tetragonal Hf2Zr7PtO20 in I-4m2
functional: ML-r2SCAN meta-GGA
remark: without LO-TO splitting
highest-frequency Γ mode without LO–TO splitting: 753 cm-1

Sn2MoWO8 in C2/m
functional: ML-r2SCAN+U
remark: without LO-TO splitting
highest-frequency Γ mode without LO–TO splitting: 876 cm-1

triclinic Ag2RuF6 in P-1
functional: ML-r2SCAN+U
remark: without LO-TO splitting
highest-frequency Γ mode without LO–TO splitting: 600 cm-1

orthorhombic YGaTiO5 in Pbam
functional: ML-r2SCAN meta-GGA
remark: without LO-TO splitting
highest-frequency Γ mode without LO–TO splitting: 826 cm-1